Estimated by a model fitted to DFT

Task: estimate the ML-predicted DFT-HSE06 result for the (P_Si + Be_Si) complex in 3C-SiC (F-43m, cubic) (remark: shallow levels aren't counted).
Answer: acceptor level (-/0) above Ev 0.82 eV

Task: estimate the estimated DFT-r2SCAN result for Va_O-mediated N_O diffusion in polar orthorhombic HfO2 (Pca21, orthorhombic) (charge state +3).
Answer: migration barrier 1.13 eV